orthorhombic ordered Cd0.25Mg0.75O in Pmn2_1 / ML-r2SCAN meta-GGA / largest squared electromechanical coupling coefficient for thickness vibration 14.30 %
monoclinic Rb2Al2Se3S in C2 / ML-r²SCAN+rVV10 and r²SCAN / largest squared electromechanical coupling coefficient for thickness vibration 1.10 %
trigonal gadolinium nitride in P31m / ML-r2SCAN meta-GGA / largest squared electromechanical coupling coefficient for thickness vibration 8.53 %
monoclinic Sc5V2O12 in C2 / ML-PBEsol+U / largest squared electromechanical coupling coefficient for thickness vibration 1.65 %
cubic AuInCr4S8 in F-43m / ML-r²SCAN and HSE06 / largest squared electromechanical coupling coefficient for thickness vibration 0.12 %
tetragonal MgSrCa2Sb2O in I4mm / ML-r²SCAN+rVV10 and r²SCAN / largest squared electromechanical coupling coefficient for thickness vibration 8.03 %
orthorhombic Ba2Ga2O5 in Ima2 / ML-r2SCAN meta-GGA / largest squared electromechanical coupling coefficient for thickness vibration 1.42 %
Y3NbO7 in C2221 / ML-r²SCAN and HSE06 / largest squared electromechanical coupling coefficient for thickness vibration 0.00 %
orthorhombic Ag2MgSiSe4 in Pmn2_1 / ML-r²SCAN+rVV10 and r²SCAN / largest squared electromechanical coupling coefficient for thickness vibration 1.59 %
tetragonal AgAl2O4 in I-42m / ML-r²SCAN and HSE06 / largest squared electromechanical coupling coefficient for thickness vibration 0.43 %
monoclinic Cu2CdGeTe2S2 in C2 / ML-r2SCAN meta-GGA / largest squared electromechanical coupling coefficient for thickness vibration 0.15 %
BiAlTe2S in R3m / ML-r²SCAN+rVV10 and r²SCAN / largest squared electromechanical coupling coefficient for thickness vibration 12.06 %
orthorhombic Fe5O6(BO3) in Cmc2_1 / ML-r2SCAN meta-GGA / largest squared electromechanical coupling coefficient for thickness vibration 0.35 %
rhombohedral BBiNi2O6 in R3 / ML-r²SCAN+U and HSE06 / largest squared electromechanical coupling coefficient for thickness vibration 2.73 %
tetragonal ZnAlSe2 in P-4m2 / ML-r²SCAN+rVV10 and r²SCAN / largest squared electromechanical coupling coefficient for thickness vibration 0.13 %
ZnAlGaSe4 in I-4 / ML-r²SCAN+rVV10 and r²SCAN / largest squared electromechanical coupling coefficient for thickness vibration 0.13 %
rhombohedral lanthanum tungsten nitride in R3c / ML-r2SCAN meta-GGA / largest squared electromechanical coupling coefficient for thickness vibration 34.52 %
monoclinic Mg14In17Cu3Se37S4 in Pc / ML-r²SCAN+rVV10 and r²SCAN / largest squared electromechanical coupling coefficient for thickness vibration 1.19 %
orthorhombic Ag2GeCl2S in Cmc2_1 / ML-r²SCAN+rVV10 and r²SCAN / largest squared electromechanical coupling coefficient for thickness vibration 4.72 %
cubic MgMnCr4Se8 in F-43m / ML-r²SCAN and HSE06 / largest squared electromechanical coupling coefficient for thickness vibration 0.05 %
hexagonal SrCoSbO in P6_3mc / ML-r2SCAN meta-GGA / largest squared electromechanical coupling coefficient for thickness vibration 1.32 %
orthorhombic ordered Mg0.25Zn0.75Te in Pmn2_1 / ML-r²SCAN+rVV10 and r²SCAN / largest squared electromechanical coupling coefficient for thickness vibration 0.04 %
rhombohedral BaAl2P2O7 in R32 / ML-r2SCAN meta-GGA / largest squared electromechanical coupling coefficient for thickness vibration 1.01 %
monoclinic BaNiAlF7 in Cc / ML-r²SCAN+U and HSE06 / largest squared electromechanical coupling coefficient for thickness vibration 0.98 %
PrZn2SbO6 in R3 / ML-r2SCAN meta-GGA / largest squared electromechanical coupling coefficient for thickness vibration 7.46 %
hexagonal La3AgSnS7 in P6_3 / ML-r2SCAN meta-GGA / largest squared electromechanical coupling coefficient for thickness vibration 7.70 %
orthorhombic K2CdGeSe2S2 in Fmm2 / ML-r2SCAN meta-GGA / largest squared electromechanical coupling coefficient for thickness vibration 1.12 %
Ca2Sn3O8 in P63mc / ML-r²SCAN+U and HSE06 / largest squared electromechanical coupling coefficient for thickness vibration 1.95 %
tetragonal CdInAlSe4 in I-4 / ML-r²SCAN+rVV10 and r²SCAN / largest squared electromechanical coupling coefficient for thickness vibration 1.20 %
trigonal Ba3Ga2Si4O14 in P321 / ML-r2SCAN meta-GGA / largest squared electromechanical coupling coefficient for thickness vibration 0.71 %
SrLa3MgGaO8 in Amm2 / ML-r2SCAN meta-GGA / largest squared electromechanical coupling coefficient for thickness vibration 0.18 %
orthorhombic Sc3CdInNiSe8 in Pna2_1 / ML-r²SCAN+rVV10 and r²SCAN / largest squared electromechanical coupling coefficient for thickness vibration 0.41 %